## orthorhombic Al2HfO5 in Cmc21, No. 36
ML-r2SCAN results
polaronic hole mass: 7.6 m_0

## tetragonal MgZnGe2As4 in I-4, No. 82
ML-r2SCAN results
polaronic hole mass: 0.232 m_0

## tetragonal Li2CdTiTe4 in I-42m, No. 121
ML-r2SCAN results
polaronic hole mass: 1.06 m_0

## cubic calcium gallate in Fd-3m, No. 227
ML-r2SCAN results
polaronic hole mass: 7.3 m_0

## monoclinic Ba2CdSbP in P21/m, No. 11
ML-r2SCAN+rVV10 and r2SCAN results
polaronic hole mass: 0.274 m_0

## hexagonal chromium dinitride in P-6m2, No. 187
ML-r2SCAN results
polaronic hole mass: 0.46 m_0

## monoclinic NaPrSiSe4 in P21, No. 4
ML-r2SCAN+rVV10 and r2SCAN results
polaronic hole mass: 1.76 m_0

## RbAu in Pm-3m
ML-r2SCAN results
polaronic hole mass: 0.267 m_0